Learned estimates of DFT results for known or invented materials (not first-principles results):

ML-r²SCAN+rVV10 with HSE06 band edges predicts that the scheelite HfGeO₄(001)/tetragonal Rb₂CaH₄(001) interface has a valence offset (film less substrate) of -2.08 eV.

ML-r²SCAN+rVV10 with HSE06 band edges gives C2/c VS4(11-1) on P-3m1 Hf2N2S(0001) a valence offset (film less substrate) of 0.13 eV.